NaYSe2 (R-3m), interstitial Na by ML-r2SCAN with HSE06 band edges (remark: further charges may be stable) => (+/0) charge transition level above the VBM 2.6 eV